## Ti3GaTeW3Se10 (C2)
ML-r2SCAN+rVV10 and r2SCAN results
magnitude of d_h: 1.77 pC/N

## cubic Ag4Hf3S8 (P2_13, #198)
ML-r2SCAN and HSE06 results
magnitude of d_h: 0.08 pC/N

## triclinic BaIn2TeO3 (P1, #1)
ML-r2SCAN+rVV10 and r2SCAN results
magnitude of d_h: 7.01 pC/N

## SrPtTeO6 (P312)
ML-r2SCAN results
magnitude of d_h: 0.00 pC/N

## Li2CaGeO4 (I-42m)
ML-r2SCAN results
magnitude of d_h: 0.00 pC/N

## K3BaSc4AsSe7 (Cm)
ML-r2SCAN and HSE06 results
magnitude of d_h: 1.60 pC/N

## trigonal Ag3Mg2TaO6 (P3_112, #151)
ML-r2SCAN results
magnitude of d_h: 0.00 pC/N

## Ba8PtSi2O14 (C2)
ML-r2SCAN results
magnitude of d_h: 2.31 pC/N

## monoclinic Ta3O7F (Cm, #8)
ML-r2SCAN results
magnitude of d_h: 2.39 pC/N

## hexagonal Zr3Te3Mo2Se16 (P-6m2, #187)
ML-r2SCAN+rVV10 and r2SCAN results
magnitude of d_h: 2.02 pC/N

## MgZnTe2 (P-4m2)
ML-r2SCAN+rVV10 and r2SCAN results
magnitude of d_h: 0.01 pC/N

## rhombohedral SiGe2Se6 (R3, #146)
ML-r2SCAN+rVV10 and r2SCAN results
magnitude of d_h: 1.42 pC/N

## trigonal Y3Ga5ZrO14 (P321, #150)
ML-r2SCAN results
magnitude of d_h: 0.00 pC/N

## tetragonal GdNaMgF6 (P4_2nm, #102)
ML-r2SCAN results
magnitude of d_h: 0.93 pC/N

## Au2MgSiS4 (Pmn21)
ML-r2SCAN results
magnitude of d_h: 1.13 pC/N

## monoclinic Nd6InGaO12 (P2_1, #4)
ML-r2SCAN results
magnitude of d_h: 1.47 pC/N

## Ba3Nb5O14N (P4bm)
ML-r2SCAN and PBEsol+U results
magnitude of d_h: 15.00 pC/N

## Gd11Nd5O24 (C2)
ML-r2SCAN and HSE06 results
magnitude of d_h: 0.08 pC/N

## trigonal Ba2Mg3Cd4Hg6S15 (P312, #149)
ML-r2SCAN+rVV10 and r2SCAN results
magnitude of d_h: 0.40 pC/N

## triclinic BaLa5F17 (P1, #1)
ML-r2SCAN results
magnitude of d_h: 3.14 pC/N

## trigonal K2PtF6 (potassium hexafluoroplatinate(IV)) (P321, #150)
ML-r2SCAN results
magnitude of d_h: 0.03 pC/N

## tetragonal Cu4SiTe4 (I-42m, #121)
ML-r2SCAN results
magnitude of d_h: 0.09 pC/N

## triclinic Rb2WSe3S5 (P1, #1)
ML-r2SCAN+rVV10 and r2SCAN results
magnitude of d_h: 3.50 pC/N

## Ba3ZnTiSeO9 (P63mc)
ML-r2SCAN results
magnitude of d_h: 3.07 pC/N